Estimated by a model fitted to DFT

{"formula": "Ge", "case": "(Nᵢ + Zn_Ge) complex", "xc": "estimated HSE", "pair binding energy ((Zn_Ge–Nᵢ)¹⁻ formed from Zn_Ge²⁻ + Nᵢ¹⁺, energy released on pairing) [eV]": 1.08}